These calculated values have been blurred a little, so none is exact.

The approximate DFT-r2SCAN segregation energy (from the interior of Si0.75Ge0.25) for Se replacing Ge or Si at the interface between Si0.75Ge0.25 and the Si(110) substrate (areal density 1.19 × 10¹⁴ cm⁻²) (remark: the alloy is an ordered stand-in) is about 0.05 eV.
For reference, the approximate DFT-r2SCAN segregation energy (from the interior of Si) for Tl replacing Ge or Si at the interface between Si0.5Ge0.5 and the Si(001) substrate (areal density 1.69 × 10¹⁴ cm⁻²) (remark: the alloy is an ordered stand-in) is -0.3 eV.
For a system consisting of In replacing Al or Ga at the interface of Al0.5Ga0.5As grown on GaAs(001) (areal density 1.56 × 10¹⁴ cm⁻²), the approximate DFT-HSE06 segregation energy (from the interior of GaAs) is about 0.01 eV.
Based on approximate DFT-r2SCAN, the segregation energy (from the interior of Si0.75Ge0.25) for O (interstitial) at the boundary between the Si0.75Ge0.25 layer and the underlying Si(001) (areal density 0.84 × 10¹⁴ cm⁻²) (remark: the alloy is an ordered stand-in; a nearly equal site gives another shift) is estimated at 0.0 eV.
The segregation energy (from the interior of InAs) for an interstitial chlorine atom at the interface of InAs grown on (001)-oriented GaSb (areal density 1.33 × 10¹⁴ cm⁻²), according to approximate DFT-r2SCAN, is about -0.3 eV.
Approximate DFT-r2SCAN | In replacing Al or Ga at the interface of Al0.25Ga0.75As grown on GaAs(001) (areal density 1.56 × 10¹⁴ cm⁻²) | segregation energy (from the interior of GaAs) | -0.04 eV
The approximate DFT-r2SCAN result for the segregation energy (from the interior of GaAs) of Be replacing Al or Ga at the interface of Al0.25Ga0.75As grown on GaAs(001) (areal density 0.78 × 10¹⁴ cm⁻²) is 0.04 eV.
If you need the segregation energy (from the interior of In0.25Ga0.75As) for Zn replacing Ga or In at the interface of In0.25Ga0.75As grown on GaAs(001) (areal density 1.56 × 10¹⁴ cm⁻²), approximate DFT-HSE06 gives about 0.1 eV.
What does approximate DFT-r2SCAN give for the segregation energy (from the interior of Ge) of Sn in place of Ge or Si at the interface of Ge on Si0.25Ge0.75(001) (0.79×10¹⁴ per cm²) (remark: the alloy is an ordered stand-in)? 0.05 eV.
In the approximate DFT-r2SCAN description of Cu (interstitial) at the boundary between the Si0.5Ge0.5 layer and the underlying Ge(001) (areal density 0.78 × 10¹⁴ cm⁻²) (remark: another sort of site lies lower; the alloy is an ordered stand-in), the segregation energy (from the interior of Si0.5Ge0.5) is about 0.02 eV.
Using approximate DFT-HSE06, we find that the segregation energy (from the interior of In0.5Ga0.5P) for Be in place of Ga or In at the interface of In0.5Ga0.5P on GaAs(001) (1.56×10¹⁴ per cm²) is -0.33 eV.
Note that the approximate DFT-r2SCAN segregation energy (from the interior of GaAs) for C in place of As at the interface of In0.25Ga0.75As on GaAs(001) (1.56×10¹⁴ per cm²) is -0.06 eV.
As for interstitial Cl at the Ge/Si(110) interface (areal density 1.59 × 10¹⁴ cm⁻²) (remark: another sort of site lies lower), the segregation energy (from the interior of Si) with approximate DFT-HSE06 comes out at -0.07 eV.
Approximate DFT-r2SCAN segregation energy (from the interior of GaAs) for the In0.25Ga0.75As/GaAs(001) heterojunction with an interfacial Se_As defect (areal density 0.78 × 10¹⁴ cm⁻²): about -0.14 eV.
Property: segregation energy (from the interior of Ge); system: boron occupying the germanium site at the interface of GaAs grown on (001)-oriented germanium (areal density 1.55 × 10¹⁴ cm⁻²); approximate DFT-HSE06 value: about -0.12 eV.
In the case of substitutional C on Ge or Si sites at the Ge/Si0.25Ge0.75(001) interface (areal density 0.79 × 10¹⁴ cm⁻²) (remark: the alloy is an ordered stand-in), the segregation energy (from the interior of Ge) from approximate DFT-r2SCAN is -0.1 eV.
When the Al0.25Ga0.75As/GaAs(001) heterojunction with an interfacial C_As defect (areal density 1.56 × 10¹⁴ cm⁻²) is treated with approximate DFT-r2SCAN, the segregation energy (from the interior of Al0.25Ga0.75As) is about 0.0 eV.
